| Formula | Functional | Remark | Unrelaxed work of separation [J/m²] |
|---|---|---|---|
| crystalline Mo3Ru gate electrode on a-HfO2 | ML-DFT-r2SCAN | a learned potential made the glass | 2.66 |
| crystalline yttrium gate electrode on a-HfSiO4 | ML-DFT-r2SCAN | a learned potential made the glass | 3.64 |
| Mo3Tc on amorphous HfO2 | ML-DFT-r2SCAN | a learned potential made the glass | 2.73 |
| crystalline NbTiN2 on amorphous Al2O3 with 4.5 O/nm² between them | ML-DFT-r2SCAN | a learned potential made the glass | 3.78 |
| crystalline NiW gate electrode on a-ZrO2 | ML-DFT-r2SCAN | a learned potential made the glass | 3.09 |
| Al3Co gate electrode on a-ZrO2 | ML-DFT-r2SCAN | a learned potential made the glass | 1.88 |
| Ti3Hf gate electrode on a-SiO2 | ML-DFT-r2SCAN | a learned potential made the glass | 3.49 |
| BaBi on amorphous Al2O3 | ML-DFT-r2SCAN | a learned potential made the glass | 1.39 |
| crystalline W3Ta gate electrode on a-ZrO2 | ML-DFT-r2SCAN | a learned potential made the glass | 3.49 |
| largely disordered Be3Re gate electrode on a-ZrO2, interfacial oxygen 4.5 nm⁻² | ML-DFT-r2SCAN | a learned potential made the glass | 3.89 |
| Zr3Mo gate electrode on a-Al2O3 | ML-DFT-r2SCAN | a learned potential made the glass | 3.52 |
| Ir3Mo gate electrode on a-SiO2 | ML-DFT-r2SCAN | a learned potential made the glass | 0.92 |